Rough figures, taken from calculations and perturbed at random.

With the approximate hybrid DFT (HSE06) functional, the E_bind (n-type limit, EF = Ec, > 0 is attractive) for the Ga_Sn–H_i complex in romarchite (SnO) works out to about 2.14 eV.
The value we adopt for the approximate DFT (r2SCAN) E_bind ((La_Zr–v_O)⁻¹ from La_Zr⁻¹ + v_O⁰, > 0 is attractive) of La on Zr's site next to a vacancy of O in monoclinic ZrO2 (P21/c) is 0.64 eV.
Approximate PBE0 predicts the E_bind ((Mg_In–N_O)⁺² from Mg_In⁻¹ + N_O⁺³, > 0 is attractive) for the Mg_In–N_O complex in bixbyite In2O3 (Ia-3) to be 2.0 eV.
Checked the approximate DFT (r2SCAN) E_bind ((O_Se–v_W)⁻¹ from O_Se⁰ + v_W⁻¹, > 0 is attractive) for the O_Se–v_W complex in 2H-WSe2 (P63/mmc) and got 0.2 eV.
The approximate DFT (r2SCAN) prediction for the E_bind ((Ta_Hf–Y_Hf)⁻⁵ from Ta_Hf⁻⁴ + Y_Hf⁻¹, > 0 is attractive) of the Ta_Hf–Y_Hf complex in HfZrO4 (Pc, ordered mixed crystal) (remark: some electrons of Ta_Hf–Y_Hf(-5) may be the host's own; Ta_Hf–Y_Hf(-5) may not be converged; some electrons of Ta_Hf(-4) may be the host's own) is about -0.18 eV.
[approximate hybrid DFT (HSE06)] The E_bind (n-type limit, EF = Ec, > 0 is attractive) for Ga on Al's site next to Y on Al's site in α-Al2O3 (R-3c) (remark: some electrons of Ga_Al(-2) may be the host's own) is 0.16 eV.
The approximate hybrid DFT (HSE06) data give the E_bind ((Sb_Si–N_i)⁺² from Sb_Si⁺¹ + N_i⁺¹, > 0 is attractive) for the Sb_Si–N_i complex in diamond cubic Si as 0.13 eV.
When the Ge_Si–Mg_Si complex in 4H-SiC is treated with approximate DFT (r2SCAN), the E_bind ((Ge_Si–Mg_Si)⁺¹ from Ge_Si⁰ + Mg_Si⁺¹, > 0 is attractive) is 0.11 eV.
When the F_O–Zn_Ga complex in β-Ga2O3 is treated with approximate hybrid DFT (HSE06), the E_bind (Fermi level at the host's own trapped hole's level, > 0 is attractive) is -0.19 eV.
Modelling the La_Hf–v_O complex in HfSiO4 (I41/amd) with approximate hybrid DFT (HSE06), one finds that the E_bind (p-type limit, EF = Ev, > 0 is attractive) is 0.0 eV.
